compound, symmetry, functional, largest shear d [pC/N]
La5Y11O24, "P1, #1", ML-r²SCAN, 1.2
Ga4SnS7, "Pc, #7", ML-r2SCAN+rVV10 and r2SCAN, 7
AgAlO2, Pna21, ML-r²SCAN, 14
Cs2CdGeS4, "Pmn21, #31", ML-r²SCAN, 14
Cd2SrZn2Se5, "I-4m2, #119", ML-r2SCAN+rVV10 and r2SCAN, 14
Ag2In2SiSe6, "Cc, #9", ML-r2SCAN+rVV10 and r2SCAN, 13
MgZnSnF6, "P312, #149", ML-r²SCAN, 22
BaSrZnSb2, Cmc21, ML-r2SCAN+rVV10 and r2SCAN, 64
TeSiAsP, Cc, ML-r²SCAN, 15
melilite Sr2CoGe2O7, -, ML-r²SCAN, 4
ordered Cd0.2Zn0.8S, "Imm2, #44", ML-r2SCAN+rVV10 and r2SCAN, 5
Ba6Ta2O11, "P1, #1", ML-r²SCAN, 5